SbPClO2F3 (R3) | ML-r²SCAN and r²SCAN+rVV10 | high-frequency dielectric constant: 2.6
Hg$_{8}$Zn$_{7}$BeS$_{16}$ (P2$_{1}$) | ML-hybrid DFT (HSE06) | high-frequency dielectric constant: 6.2
BaMg2WN4 (Pmn21) | ML-DFT (r2SCAN) | high-frequency dielectric constant: 5.0
Li$_{3}$GaF$_{6}$ (Pna2$_{1}$) | ML-r²SCAN+U and HSE06 | high-frequency dielectric constant: 2.0
InTaVO$_{6}$ (C2/c) | ML-DFT (r2SCAN) | high-frequency dielectric constant: 5.7
Zn$_{2}$As$_{3}$I (C2/c) | ML-DFT (r2SCAN) | high-frequency dielectric constant: 10
sinkankasite MnAl(HPO$_{4}$)$_{2}$(OH)·6H$_{2}$O | ML-hybrid DFT (HSE06) | high-frequency dielectric constant: 2.4
BeSeO$_{4}$ (Pmn2$_{1}$) | ML-r²SCAN+U | high-frequency dielectric constant: 2.8